- C14H16N2 [P21/c]: ML-r2SCANh static dielectric constant 3.7
- Ir impurity in Au at T = 500 K: ML-r²SCAN free energy of segregation to grain boundaries -0.1 eV